Neural-network predictions for real and hypothetical materials (not calculations)

compound, symmetry, system, theory, ionization energy [eV]
La(SeO3)F, P1, "(001) surface, from the bulk band edges", ML-r2SCAN meta-GGA, 6.95